Properties predicted by machine learning for materials that may not exist (not calculations):

[ML-BEEF-vdW, on RPBE's structures] Co2ReIn in Fm-3m, (110) surface: energy of adsorption Ead of nitrogen at the BEEF-vdW level = -1.17 eV
[ML-r²SCAN] Fe5Co6Zn in P3m1, (01-12) surface: OH adsorption energy (r2SCAN) = -0.92 eV
[an ML model of the study of adsorption in HSE06+D4 (starting from r2SCAN+rVV10's structures)] Y2SeS2 in R-3m, (0001) surface: adsorption energy E_ads of CO calculated using HSE06 with the D4 dispersion correction = -0.19 eV
[ML-r²SCAN] Hf2RhAg in P4/mmm, (001)-oriented surface: r²SCAN adsorption energy of F = -2.46 eV
[ML-RPBE] La5BiSe4 in R-3m, (01-12) surface: DFT-RPBE adsorption energy E_ads of N = -0.28 eV
[an ML model of the study of adsorption in HSE06+D4 (starting from r2SCAN's structures)] Ge2AlSi2 in P-3m1, (0001)-oriented surface: E_ads(H) from HSE06+D4 = -0.42 eV
[ML-r²SCAN] LaAsO3 in P21/m, (001)-oriented surface: r²SCAN adsorption energy of H = 1.46 eV
[an ML model of the study of adsorption in HSE06 (starting from r2SCAN's structures)] Pd2FeGeSe4 in I-42m, (001)-oriented surface: O adsorption energy (HSE06) = 2.11 eV
[an ML model of the study of adsorption in HSE06 (starting from r2SCAN's structures)] HfSn2Ge in Cmcm, (130)-oriented surface: ΔE_ads(CO) at the HSE06 level = -1.31 eV
[an ML model of the study of adsorption in HSE06+D4 (starting from r2SCAN's structures)] ZnLaGa3O7 in Cmm2, (221)-oriented surface: E_ads(F) from HSE06+D4 = 0.14 eV
[ML-RPBE] Zn2Ga18NiPt9 in P-3m1, (02-21)-oriented surface: DFT-RPBE adsorption energy E_ads of N = 1.02 eV
[an ML model of the study of adsorption in HSE06 (starting from r2SCAN's structures)] Rb2SiO3 in Cmcm, (010) surface: F adsorption energy (HSE06) = 1.22 eV